| Compound | Symmetry | Theory | Bulk modulus [GPa] |
|---|---|---|---|
| Ba₂Cu₄BiRu₃ | P4̄m2 | ML-r²SCAN | 80 |
| CsSb2Se4 | P-1 | ML-r²SCAN | 16 |